## ZnNaAs in P4/nmm
ML-DFT (r2SCAN) results
hole effective mass m$_{p}$*: 0.5 m0

## Cd2SnSiSb4 in I-4, (121) surface
ML-r2SCAN+rVV10 results
γ$_{surf}$: 0.6 J m⁻²

## LuMg2Hf2F15 in R3c
ML-PBE0 results
ε$_{s}$: 6.3

## ZnLiGe in F$\bar{4}$3m, point defect V$_{Li}^{0}$, Li-rich
ML-DFT (r2SCAN) results
energy of formation: 1.2 eV

## BeSe in F$\bar{4}$3m, point defect Se$_{i}$
ML-r2SCAN with HSE06 band edges results
remark: further charges may be stable
transition level ε(1+/0) measured from the VBM: 0.6 eV

## a-In$_{0.67}$W$_{0.22}$Zn$_{0.11}$O$_{1.775}$
ML-r2SCAN+rVV10 results
remark: a learned potential made the glass
elastic modulus: 88 GPa

## a-Sb$_{0.52}$Te$_{0.22}$O$_{0.26}$
ML-r2SCAN+rVV10 results
remark: a learned potential made the glass
formation energy relative to the pure elements: -0.4 eV per atom

## a-Si$_{0.38}$Li$_{0.37}$Ge$_{0.25}$O$_{1.445}$
ML-r2SCAN+rVV10 results
remark: a learned potential made the glass
material density: 3.0 g/cc

## a-As–Se–S (10 at.% As, 10 at.% Se and 80 at.% S)
ML-DFT (r2SCAN) results
remark: a learned potential made the glass
dielectric constant κ (static): 5.5

## InTm$_{2}$Na$_{3}$Se$_{6}$ in C2/m, point defect V$_{Tm}$, at the chemical potential limit most favorable to the defect
ML-r2SCAN+rVV10 with HSE06 band edges results
remark: further charges may be stable
defect formation energy at mid-gap: 1.6 eV

## CrMn$_{6}$O$_{7}$ in Fmmm
ML-r2SCAN+U, without spin-orbit coupling, averaged at 300 K, over all directions results
mean hole effective mass m$_{h}$*: 2.5 m0

## Ti$_{7}$Y$_{3}$Si$_{5}$C in C2/c
ML-DFT-PBEsol results
formation enthalpy: -0.8 eV per atom